Machine-learning estimates for possibly hypothetical materials (not first-principles results).

- CSiTa2 (space group P63/mmc): ML-r2SCAN bandgap calculated with spin–orbit coupling (SOC) 0.0 eV